Machine-learning estimates, not calculations

* L12 VRh3(100) on a cubic BaSnO3(100) substrate: estimated r²SCAN+rVV10 (remark: this method failed a lab check: work of separation) work of separation per unit area 2.8 J/m^2
* trigonal CaSb2O6(10-12) on a scheelite-type CaZnF4(001) substrate: estimated r²SCAN+rVV10 work of separation per unit area 1.3 J/m^2
* Pm-3m CoGa(110) on I4/mmm K2MgH4(001): estimated r²SCAN+rVV10 (remark: this method failed a lab check: work of separation) work of separation per unit area 0.5 J/m^2
* cubic NbRuSb(100) on a tetragonal AlInAs2(001) [zincblende (100)] substrate: estimated r²SCAN+rVV10 work of separation per unit area 2.1 J/m^2
* hexagonal Zr5Al3C(10-10) on a hexagonal MoC(10-10) substrate: estimated r²SCAN+rVV10 work of separation per unit area 4.5 J/m^2
* monoclinic TaON(111) on an orthorhombic YCuS2(100) substrate: estimated r²SCAN+rVV10 work of separation per unit area 1.3 J/m^2
* half-Heusler LiZnP(110) on a half-Heusler VFeSb(100) substrate: estimated r²SCAN+rVV10 work of separation per unit area 1.6 J/m^2
* orthorhombic BaSi2O5(100) on a cubic SnTe(111) substrate: estimated r²SCAN+rVV10 work of separation per unit area 0.7 J/m^2
* monoclinic Pt3Si(10-1) on a hexagonal CuAlO2(10-10) substrate: estimated r²SCAN+rVV10 (remark: this method failed a lab check: work of separation) work of separation per unit area 1.4 J/m^2
* Pm-3m ScAl3(100) on I4/mmm MoSi2(101): estimated r²SCAN+rVV10 work of separation per unit area 2.8 J/m^2
* cubic FeNi3(100) on an orthorhombic GeS(100) substrate: estimated r²SCAN+rVV10 (remark: this method failed a lab check: work of separation) work of separation per unit area 2.2 J/m^2
* rhombohedral Bi2GeTe4(0001) on a tetragonal CsAgO(110) substrate: estimated r²SCAN+rVV10 work of separation per unit area 0.3 J/m^2